Machine-learning estimates, not calculations

1. Pnma LaGaO3(001)/Pnma LaScO3(100): estimated r2SCAN+rVV10 interfacial work of separation 2.87 J/m²
2. P42/mnm Ti2N(111)/P4/mmm FePt(101): estimated r2SCAN+rVV10 interfacial work of separation 4.16 J/m²
3. ReB2(11−20) covered by Ce(001): estimated r2SCAN+rVV10 (remark: this method has passed no lab check, and failed one on pairs that react) interfacial work of separation 3.97 J/m²
4. Fm-3m Rh2P(111)/P63/mmc Sr(10-11): estimated r2SCAN+rVV10 interfacial work of separation 2.14 J/m²
5. Fm-3m TaN(100)/Pm-3m NbRh3(100): estimated r2SCAN+rVV10 interfacial work of separation 3.93 J/m²
6. Pd(111) on TaN-ended TaN(0001) (ε-TaN structure): estimated r2SCAN+rVV10 (remark: this method has passed no lab check, and failed one on pairs that react) interfacial work of separation 2.49 J/m²
7. Pm-3m CuAu3(111)/R-3m Ba3V2O8(0001): estimated r2SCAN+rVV10 (remark: this method failed a lab check: work of separation) interfacial work of separation 0.54 J/m²
8. Ni2B(101) covered by La(111): estimated r2SCAN+rVV10 (remark: this method has passed no lab check, and failed one on pairs that react) interfacial work of separation 3.65 J/m²
9. P4/mmm TiAl(110)/P4/mmm NbIr(101): estimated r2SCAN+rVV10 interfacial work of separation 3.92 J/m²
10. Fm-3m Ag(111)/Fm-3m LiI(111): estimated r2SCAN+rVV10 (remark: this method failed a lab check: work of separation) interfacial work of separation 0.45 J/m²
11. LaAlO3(10−14) covered by Tl(0001): estimated r2SCAN+rVV10 (remark: this method failed a lab check: a work of adhesion's change between two substrates) interfacial work of separation 0.53 J/m²
12. P63/mcm Hf5Ge3(10-10)/P63/mmc Ta2GaC(0001): estimated r2SCAN+rVV10 interfacial work of separation 4.49 J/m²
13. P4/mmm TaRu(101)/Pa-3 PdSb2(100): estimated r2SCAN+rVV10 interfacial work of separation 2.58 J/m²
14. Fm-3m Au(100) on P63/mmc Ti3SiC2(0001): estimated r2SCAN+rVV10 interfacial work of separation 4.44 J/m²
15. Im-3m W(110)/P63/mmc Cd(0001): estimated r2SCAN+rVV10 interfacial work of separation 2.71 J/m²
16. C2/m Ni3Sn4(001)/Pnnm InS(100): estimated r2SCAN+rVV10 (remark: this method failed a lab check: work of separation) interfacial work of separation 0.8 J/m²
17. P2/c YTaO4(001) on P-43m Cu3NbSe4(110): estimated r2SCAN+rVV10 interfacial work of separation 0.8 J/m²
18. P6/mmm HfB2(0001)/I-42d CuPN2(110): estimated r2SCAN+rVV10 (remark: this method failed a lab check: work of separation) interfacial work of separation 4.46 J/m²
19. Pm-3m MgAu(110)/F-43m YPtSb(100): estimated r2SCAN+rVV10 (remark: this method failed a lab check: work of separation) interfacial work of separation 1.65 J/m²
20. Cmcm Pd3S(001)/R-3m Ca2PI(10-14): estimated r2SCAN+rVV10 (remark: this method failed a lab check: work of separation) interfacial work of separation 1.6 J/m²
21. F-43m BeSe(100) on P-3m1 La2O3(01-11): estimated r2SCAN+rVV10 interfacial work of separation 1.36 J/m²
22. I4/mcm KInTe2(110) on P-4m2 Si3Ge(210) [diamond structure (310)]: estimated r2SCAN+rVV10 interfacial work of separation 1.2 J/m²
23. R-3m PdCoO2(01-15)/P63/mmc Be(0001): estimated r2SCAN+rVV10 interfacial work of separation 3.48 J/m²
24. R-3m PdCoO2(0001)/I222 Ag2BaSnSe4(001): estimated r2SCAN+rVV10 (remark: this method failed a lab check: work of separation) interfacial work of separation 2.36 J/m²
25. Fm-3m Pb(100)/P6/mmm TiB2(10-12): estimated r2SCAN+rVV10 interfacial work of separation 2.04 J/m²
26. Pm-3m TmAu(111)/Pm-3m LiTl(110): estimated r2SCAN+rVV10 interfacial work of separation 1.61 J/m²
27. P6/mmm YCo5(10-10)/P-3m1 SnSe2(0001): estimated r2SCAN+rVV10 (remark: this method failed a lab check: work of separation) interfacial work of separation 2.79 J/m²
28. Ni2Si(101) covered by Li(110): estimated r2SCAN+rVV10 (remark: this method has passed no lab check, and failed one on pairs that react) interfacial work of separation 2.56 J/m²
29. P3121 AlAsO4(01-12) on F-43m SiGe(110): estimated r2SCAN+rVV10 interfacial work of separation 1.55 J/m²
30. NbC(110) covered by AgMg(110): estimated r2SCAN+rVV10 (remark: this method has passed no lab check, and failed one on pairs that react) interfacial work of separation 2.6 J/m²
31. P-3m1 TiSe2(0001)/R-3m SnSb2Te4(0001): estimated r2SCAN+rVV10 (remark: this method failed a lab check: work of separation) interfacial work of separation 0.27 J/m²
32. C2/m CuAl(10-1)/Pm-3m TbHg(110): estimated r2SCAN+rVV10 interfacial work of separation 2.32 J/m²